# Properties predicted by machine learning for real and hypothetical materials (not first-principles results)

Crystal; Space group; Case; Method; E_form [eV]
O6Ti2Zr; P1; neutral oxygen vacancy, O-rich; ML-r2SCAN+U; 5.37
Cu4Fe9La; I4/mcm; neutral copper vacancy, Cu-rich; ML-DFT (r2SCAN); 1.29
Ge2PbSr2; Cmmm; neutral lead vacancy, Pb-rich; ML-DFT (r2SCAN); 1.02
Ba3Ga3O14SbSn2; P321; neutral gallium vacancy, Ga-rich; ML-DFT (r2SCAN); 9.17
AsIrO5; Pnma; neutral arsenic vacancy, As-rich; ML-r2SCAN+U; 6.84
BiO4P; I41/a; neutral oxygen vacancy, O-rich; ML-PBE0; 4.38
I6SnTl4; P4/mnc; neutral iodine vacancy, I-rich; ML-r2SCAN+rVV10; 2.46
NaSn3Se6; Pc; neutral Na vacancy, Na-rich; ML-r2SCAN+rVV10; 2.67
Rb2Se4SnSr; I-42m; neutral selenium vacancy, Se-rich; ML-r2SCAN+rVV10; 2.08
Al2FeO6Sn; R-3; neutral oxygen vacancy, O-rich; ML-r2SCAN+U; 5.04
MnO3Sr2; C2/c; neutral oxygen vacancy, O-rich; ML-r2SCAN+U; 5.59
La2RuAu; P4/mmm; neutral Ru vacancy, Ru-rich; ML-DFT (r2SCAN); 0.22
Hf3ZrPt4; Pm; neutral Zr vacancy, Zr-rich; ML-DFT (r2SCAN); 3.53
Y3PtIn3Ni2; P-62m; neutral Pt vacancy, Pt-rich; ML-DFT (r2SCAN); 2.62
HfO5RuZn; P-421m; neutral zinc vacancy, Zn-rich; ML-DFT (r2SCAN); 3.40
Cu2S4SiSn; Pmn21; neutral sulfur vacancy, S-rich; ML-r2SCAN+rVV10; 2.59